Machine-learning estimates, not calculations

P4/mmm CuAu(001) on Pm-3m YbIn(100) by ML-predicted r2SCAN+rVV10 => work of separation per unit area 2.79 J/m2
rhodium (001)/Ca-terminated calcium stannate (010) by ML-predicted r2SCAN+rVV10 (remark: this method failed a lab check: a work of adhesion's change between two substrates) => interface separation energy 1.39 J/m2
I4/mcm Nb5Si3(110) on Pm-3m Ti3AlN(110) by ML-predicted r2SCAN+rVV10 => work of separation per unit area 3.98 J/m2
Ti3AlC (100)/platinum diarsenide (100) interface by ML-predicted r2SCAN+rVV10 (remark: this method failed a lab check: work of separation) => work of separation per unit area 2.74 J/m2
titanium trisulfide (001)/lanthanum yttrium oxide (100) interface by ML-predicted r2SCAN+rVV10 => work of separation per unit area 0.59 J/m2
C2/c Y2MoO6(010) on P-4m2 Ga2AsP(112) [zincblende (110)] by ML-predicted r2SCAN+rVV10 => work of separation per unit area 1.24 J/m2
lead sulfide (110)/sodium bromide (110) interface by ML-predicted r2SCAN+rVV10 => work of separation per unit area 0.72 J/m2
NdCd (110)/dicobalt boride (101) interface by ML-predicted r2SCAN+rVV10 => work of separation per unit area 3.2 J/m2
Sr(111) on N-ended TaN(0001) (tungsten carbide structure) by ML-predicted r2SCAN+rVV10 (remark: this method has passed no lab check, and failed one on pairs that react) => interface separation energy 3.58 J/m2
P63/mmc BaAgSb(0001) on R-3c Ga2O3(0001) by ML-predicted r2SCAN+rVV10 => work of separation per unit area 1.03 J/m2
Fm-3m TbAs(100) on P-6m2 MoC(10-10) by ML-predicted r2SCAN+rVV10 => work of separation per unit area 2.23 J/m2
P42/mnm RuO2(101) on Pm-3m TiRe(100) by ML-predicted r2SCAN+rVV10 => work of separation per unit area 4.41 J/m2
YCo5 (11-21)/potassium bismuth sulfide (10-14) interface by ML-predicted r2SCAN+rVV10 (remark: this method failed a lab check: work of separation) => work of separation per unit area 2.21 J/m2
ruthenium (10-10)/gold (100) interface by ML-predicted r2SCAN+rVV10 => work of separation per unit area 3.4 J/m2
P42/mnm IrO2(100) on Pnma YFeO3(100) by ML-predicted r2SCAN+rVV10 (remark: this method failed a lab check: work of separation) => work of separation per unit area 3.08 J/m2
LaMg (110)/CoPt (101) interface by ML-predicted r2SCAN+rVV10 => work of separation per unit area 3.51 J/m2
Cmme Pb2OClF(010) on Fm-3m LiCl(100) by ML-predicted r2SCAN+rVV10 => work of separation per unit area 0.2 J/m2
TmAu (111)/tantalum dioxide (100) interface by ML-predicted r2SCAN+rVV10 => work of separation per unit area 1.93 J/m2
zirconium monosilicide (111)/sodium fluoride (100) interface by ML-predicted r2SCAN+rVV10 (remark: this method failed a lab check: work of separation) => work of separation per unit area 0.59 J/m2
niobium tetratelluride (110)/Zr3AlN (010) interface by ML-predicted r2SCAN+rVV10 => work of separation per unit area 3 J/m2
Ru2B3 (10-12)/sodium chloride (100) interface by ML-predicted r2SCAN+rVV10 (remark: this method failed a lab check: work of separation) => work of separation per unit area 0.58 J/m2
tin dioxide (101)/TlAgTe (001) interface by ML-predicted r2SCAN+rVV10 => work of separation per unit area 1.02 J/m2
zinc (0001)/orthorhombic barium titanate (010) interface by ML-predicted r2SCAN+rVV10 (remark: this method failed a lab check: work of separation) => work of separation per unit area 0.68 J/m2
Y4C5 (010)/iron palladium (001) interface by ML-predicted r2SCAN+rVV10 => work of separation per unit area 3.8 J/m2